Machine-learning estimates, not calculations

R-3m SrSn2As2(0001) on R-3m Bi2Se3(0001) | surrogate r²SCAN+rVV10 (remark: this method failed a lab check: work of separation) | work of separation: 0.42 J/m²
P63/mmc PdTe(10-10) on Cmcm CaAg(001) | surrogate r²SCAN+rVV10 | work of separation: 1.77 J/m²
V5Si3(101) [I4/mcm]/Cs2P3(001) [Fmmm] interface | surrogate r²SCAN+rVV10 (remark: this method failed a lab check: work of separation) | work of separation: 0.51 J/m²
LaPt2(110) [Fd-3m]/ZnO(11-20) [P63mc] interface | surrogate r²SCAN+rVV10 (remark: this method failed a lab check: work of separation) | work of separation: 2.14 J/m²
Pm-3m FeNi3(111) on Fd-3m Fe3O4(100) | surrogate r²SCAN+rVV10 | work of separation: 2.11 J/m²
Ni(111) on TiAl-ended Ti3AlN(111) (antiperovskite structure) | surrogate r²SCAN+rVV10 (remark: this method has passed no lab check, and failed one on pairs that react) | work of separation: 4.94 J/m²
PtS(112) [P42/mmc]/TeO3(01-12) [R-3c] interface | surrogate r²SCAN+rVV10 | work of separation: 1.87 J/m²
IrGe4(0001) [P3121]/ZnO(0001)B [P63mc] interface | surrogate r²SCAN+rVV10 (remark: this method failed a lab check: work of separation) | work of separation: 2.04 J/m²